| compound | space group | case | method | remark | result |
|---|---|---|---|---|---|
| IrWS4O5F25 | P-1 | - | ML-r²SCAN | - | ε_elec from r2SCAN 2.2 |
| SrTm2O4 | P-3, trigonal | neutral missing O atom (VO), O-rich regime | ML-r²SCAN | - | energy of formation 7.0 eV |
| RaSc2Si3O10 | Cmcm, orthorhombic | (100) surface | ML-r²SCAN | - | surface energy 1.0 J/m² |
| NbRhPt4 | Cmmm, orthorhombic | - | ML-r²SCAN | - | heat of formation -0.5 eV atom⁻¹ |
| ZnSe (110) contacted by Fe (100) | - | - | ML-r2SCAN+rVV10 with HSE06 band edges | this method failed a lab check | n-type Schottky barrier 0.6 eV |
| non-crystalline HfO2–SiO2–P2O5 (50.5 mol% HfO2, 44.2 mol% SiO2, 5.3 mol% P2O5) | - | - | ML-r²SCAN | a learned potential made the glass | static relative permittivity 9 |
| Tb5Si2Ge | I4/mcm, tetragonal | - | ML-r²SCAN | - | heat of formation -0.8 eV atom⁻¹ |
| Ga2Te5 (101) contacted by TaAs (001) | - | - | ML-r2SCAN+rVV10 with HSE06 band edges | this method failed a lab check | n-type Schottky barrier 0.8 eV |
| ordered Mg0.25Cd0.75S | P-43m, cubic | antisite S on the Mg sublattice (SMg) | ML-HSE | further charges may be stable | transition level ε(+/0) measured from the VBM 1.0 eV |
| Ti3MoC4 | P63/mmc | (11-20) surface | ML-r²SCAN | - | E_vac − E_F 3.9 eV |
| single-layer InSe/Sb (01-12) | - | - | ML-r2SCAN+rVV10 with HSE06 band edges | this method failed a lab check | n-type Schottky barrier 0.3 eV |
| interface between Ta3Y and amorphous ZrO2 | - | - | ML-r²SCAN | a learned potential made the glass | unrelaxed W_sep 3.8 J/m² |